Machine-learning estimates, not calculations

Q: What does surrogate HSE06 give for the Ca_Hf-Na_Hf pair in monoclinic HfO2 (remark: shallow levels aren't counted)?
A: The energy of the -1/-3 transition above the valence band top is 1.55 eV.